Machine-learning estimates, not calculations

1. Fm-3m Pt(110) on R-3m RbLaO2(10-14): estimated r2SCAN+rVV10 (remark: this method failed a lab check: work of separation) work of separation 1.6 J/m²
2. face-centered cubic Rh (100)/orthorhombic Cu3Ge (001) interface: estimated r2SCAN+rVV10 work of separation 4.1 J/m²